Crystal & Symmetry & System & Functional & Result \\
\hline
Rh$_2$NiSi & #140 & (101) slab & ML-r²SCAN & r2SCAN-calculated oxygen adsorption energy ΔE_O 0.07 eV \\
Hf3CN2 & P-3m1 & (10-12) surface & an ML model of the study of adsorption in HSE06+D4 (starting from r²SCAN's structures) & adsorption energy of hydrogen from HSE06 with the D4 dispersion correction -0.47 eV \\
KNiRhSiAs & P3m1 & (11-20) surface & an ML model of the study of adsorption in HSE06 (starting from r²SCAN's structures) & adsorption energy E$_{ads}$ of CH$_3$ calculated with the HSE06 hybrid functional 0.52 eV \\
Rb$_2$Mo$_9$S$_{11}$ & #167 & (10-10) slab & an ML model of the study of adsorption in HSE06 (starting from r²SCAN's structures) & hybrid-DFT (HSE06) adsorption energy for *C 3.62 eV \\
YThSi$_2$ & #15 & (001) slab & ML-r²SCAN & r2SCAN-calculated oxygen adsorption energy ΔE_O -2.31 eV \\
La4Ga3Ru6Pt2N7 & Pnma & (302) surface & an ML model of the study of adsorption in HSE06+D4 (starting from r²SCAN's structures) & adsorption energy of hydrogen from HSE06 with the D4 dispersion correction -0.97 eV \\
Sr$_3$Ni$_6$As$_2$P$_4$ & #71 & (001) slab & an ML model of the study of adsorption in HSE06+D4 (starting from r²SCAN's structures) & adsorption energy of nitrogen from HSE06 with the D4 dispersion correction 0.29 eV \\
ScMg$_3$Au$_2$ & #26 & (010) slab & ML-RPBE & E$_{ad}$ of N using RPBE -0.68 eV \\
K2TcI4Cl2 & I4/mmm & (100) surface & an ML model of the study of adsorption in HSE06 (starting from r²SCAN's structures) & hybrid-DFT (HSE06) adsorption energy for *O 2.41 eV \\
La6ZnIn5 & P6/mmm & (10-11) surface & ML-r²SCAN & r2SCAN-calculated chlorine adsorption energy ΔE_Cl -2.93 eV \\
YMg$_3$Zn$_3$CoNi & #63 & (130) slab & ML-r²SCAN & r2SCAN E$_{ad}$(CO) -2.07 eV \\
orthorhombic perovskite potassium niobate & - & (104) slab & ML-RPBE & E$_{ad}$ of H using RPBE 0.32 eV \\
Ir$_8$Ge & #139 & (301) slab & ML-r²SCAN & r2SCAN-calculated fluorine adsorption energy ΔE_F 0.16 eV \\
CaIrSn$_2$ & #63 & (130) slab & ML-RPBE & OH adsorption energy (RPBE) -0.88 eV \\
Ba$_2$Ti$_2$Ni$_2$OF$_2$ & #139 & (001) slab & ML-RPBE & CO adsorption energy (RPBE) -0.58 eV \\
Sr$_4$IrGa$_3$ & #25 & (001) slab & an ML model of the study of adsorption in HSE06+D4 (starting from r²SCAN's structures) & adsorption energy of sulfur from HSE06 with the D4 dispersion correction -2.75 eV \\
BaBiO(BO3) & P42/nnm & (112) surface & an ML model of the study of adsorption in HSE06 (starting from r²SCAN's structures) & hybrid-DFT (HSE06) adsorption energy for *H 0.41 eV \\
Sc2Cu3 & Cmce & (010) surface & an ML model of the study of adsorption in HSE06 (starting from r²SCAN's structures) & hybrid-DFT (HSE06) adsorption energy for *O -2.75 eV \\
NiPd$_2$Si$_6$ & #164 & (0001) slab & ML-RPBE & E$_{ad}$ of O using RPBE 0.16 eV \\
Mn$_2$In$_6$Sn$_4$Sb$_3$ & #10 & (001) slab & ML-RPBE & OH adsorption energy (RPBE) 0.18 eV \\
Th$_3$Se$_2$ & #139 & (001) slab & an ML model of the study of adsorption in HSE06+D4 (starting from r²SCAN's structures) & adsorption energy of hydrogen from HSE06 with the D4 dispersion correction -0.52 eV \\
TmAgC & #189 & (11-21) slab & ML-RPBE & E$_{ad}$ of O using RPBE -1.75 eV \\
Ca$_4$RhSe$_4$ & #221 & (100) slab & ML-RPBE & COOH adsorption energy (RPBE) -0.96 eV \\
Y$_7$Cu$_4$Ir$_{12}$ & #99 & (110) slab & ML-r²SCAN & r2SCAN-calculated hydrogen adsorption energy ΔE_H -1.14 eV \\
Ru3Al4 & I4/mmm & (110) surface & ML-RPBE & E$_{ad}$ of N using RPBE -0.39 eV \\
SrSiP$_2$ & #122 & (110) slab & an ML model of the study of adsorption in HSE06+D4 (starting from r²SCAN's structures) & ΔE$_{ads}$(CO) at the HSE06-D4 level -0.63 eV \\
LaSb2P3 & P21/m & (100) surface & an ML model of the study of adsorption in HSE06+D4 (starting from r²SCAN's structures) & adsorption energy of sulfur from HSE06 with the D4 dispersion correction -0.51 eV \\
UAu$_2$ & #139 & (100) slab & ML-RPBE & E$_{ad}$ of O using RPBE -1.60 eV \\
Cu2ScGa & Fm-3m & (110) surface & an ML model of the study of adsorption in HSE06+D4 (starting from r²SCAN's structures) & ΔE$_{ads}$(CO) at the HSE06-D4 level -2.22 eV \\
SiPo$_2$ & #14 & (10-2) slab & an ML model of the study of adsorption in HSE06+D4 (starting from r²SCAN's structures) & adsorption energy of hydrogen from HSE06 with the D4 dispersion correction 0.39 eV \\
ZrRuPtZn & #216 & (311) slab & an ML model of the study of adsorption in HSE06 (starting from r²SCAN's structures) & adsorption energy E$_{ads}$ of H$_2$O calculated with the HSE06 hybrid functional -0.85 eV \\
Pd$_3$Se & #63 & (112) slab & an ML model of the study of adsorption in HSE06 (starting from r²SCAN's structures) & adsorption energy E$_{ads}$ of CH$_3$ calculated with the HSE06 hybrid functional 0.97 eV \\